Surrogate-model predictions

{"formula": "I41/amd Sn(100) on R-3 La4Ti3O12(01-12)", "xc": "ML-predicted r2SCAN+rVV10", "remark": "this method failed a lab check: work of separation", "work of separation [J/m²]": 0.71}
{"formula": "Ag(100)/Pt(111) interface", "xc": "ML-predicted r2SCAN+rVV10", "work of separation [J/m²]": 3.15}
{"formula": "Pt(111)/ZrNi3(0001) interface", "xc": "ML-predicted r2SCAN+rVV10", "work of separation [J/m²]": 4.82}
{"formula": "β-W(100)/Ca3SnO(100) interface", "xc": "ML-predicted r2SCAN+rVV10", "remark": "this method failed a lab check: work of separation", "work of separation [J/m²]": 2.03}
{"formula": "Nb3S4(10-10)/CoSi2(110) interface", "xc": "ML-predicted r2SCAN+rVV10", "work of separation [J/m²]": 2.14}
{"formula": "Fm-3m TaN(100) on P4/mmm NbIr(110)", "xc": "ML-predicted r2SCAN+rVV10", "work of separation [J/m²]": 3.64}
{"formula": "TmNiSb(100)/Cu2O(110) interface", "xc": "ML-predicted r2SCAN+rVV10", "work of separation [J/m²]": 2.36}
{"formula": "P-3m1 PdTe2(0001) on Pnma ZrPtGe(001)", "xc": "ML-predicted r2SCAN+rVV10", "work of separation [J/m²]": 1.71}
{"formula": "Bi2Ru2O7(100)/NiB(110) interface", "xc": "ML-predicted r2SCAN+rVV10", "work of separation [J/m²]": 1.88}
{"formula": "ScPO4(100) (zircon type) with a V(110) overlayer", "xc": "ML-predicted r2SCAN+rVV10", "remark": "this method failed a lab check: a work of adhesion's change between two substrates", "work of separation [J/m²]": 1.31}
{"formula": "Ni(111) on TiSi2(010) (C49 structure)", "xc": "ML-predicted r2SCAN+rVV10", "remark": "this method has passed no lab check, and failed one on pairs that react", "work of separation [J/m²]": 4.3}
{"formula": "TaNi2(112)/FeF2(001) interface", "xc": "ML-predicted r2SCAN+rVV10", "remark": "this method failed a lab check: work of separation", "work of separation [J/m²]": 2.93}
{"formula": "Fd-3m La2Zr2O7(110) on Fm-3m SnTe(110)", "xc": "ML-predicted r2SCAN+rVV10", "work of separation [J/m²]": 0.46}
{"formula": "Sb2Te(0001)/YGe(111) interface", "xc": "ML-predicted r2SCAN+rVV10", "work of separation [J/m²]": 0.83}
{"formula": "Pm-3m ZrRu(100) on Fm-3m BaO(100)", "xc": "ML-predicted r2SCAN+rVV10", "remark": "this method failed a lab check: work of separation", "work of separation [J/m²]": 1.31}
{"formula": "R-3m PtCoO2(01-12) on Pm-3m TiRu(100)", "xc": "ML-predicted r2SCAN+rVV10", "work of separation [J/m²]": 4.47}